Machine-learning estimates, not calculations

Compound	Space group	Case	Theory	Remark	Result
diamond cubic silicon	-	pair made of the Co interstitial and the O interstitial (Co$_{\mathrm{i}}$–O$_{\mathrm{i}}$)	ML-HSE06	shallow levels aren't counted	(+1/0) charge transition level above the VBM 1.11 eV
ordered Hf$_{0.5}$Zr$_{0.5}$O$_2$	No. 7	pair made of substitutional Ta on the Hf site and substitutional Ti on the Hf site (Ta$_{\mathrm{Hf}}$–Ti$_{\mathrm{Hf}}$), ordered arrangement of the alloy atoms	ML-HSE06	-	pairing energy (Fermi level at the host's own trapped hole's level, energy cost of separating the pair) -0.06 eV